ML estimates for known or invented materials (not simulated directly).

Compound	Space group	Case	Functional	Remark	Result
crystalline NbPtC2 on amorphous ZrO2 with 4.5 O/nm² between them	-	-	ML-DFT (r2SCAN)	a learned potential made the glass	unrelaxed work of separation 3.23 J/m²
trigonal NaCaBiBr6	P-31c	temperature: 300	ML-DFT (r2SCAN)	-	mean lattice thermal conductivity with one isotope of each element at 300 K by the Boltzmann equation in r2SCAN 0.60 W/(m K)